Formula & Space group & Functional & Remark & Result \\
\hline
amorphous Si59Ca22Zr19 oxide & - & ML-r²SCAN+rVV10 & a learned potential made the glass & modulus of elasticity 75 GPa \\
Ca3La11InSn3Ir3 & P4/nmm & ML-r2SCAN & - & predicted E$_{g}$ 0.00 eV \\
KTaO$_{3}$ (110) (Pm-3m)/Rb$_{2}$TeCl$_{6}$ (110) (Fm-3m) heterojunction & - & ML-r²SCAN+rVV10 with HSE06 band edges & - & valence band offset of KTaO$_{3}$ with respect to Rb$_{2}$TeCl$_{6}$ -0.18 eV \\
Au$_{3}$Rh$_{5}$(221) surface & Cmmm, No. 65 & an ML model of the study of adsorption in HSE06+D4 (starting from r²SCAN's structures) & - & HSE06-D4 adsorption energy of CO -2.33 eV \\